Surrogate-model predictions

tetragonal ZrO2, Sb_i migration, charge state +5
functional: surrogate r2SCAN
migration barrier: 2.97 eV

fluorite-type CaF2, I_i migration, charge state +3
functional: estimated r2SCAN
migration barrier: 2.02 eV

diamond-cubic Ge, C_i migration, charge state -2
functional: ML-r2SCAN
migration barrier: 0.58 eV

rock-salt MgO, Co_i migration, charge state +2
functional: ML-predicted r2SCAN
migration barrier: 0.53 eV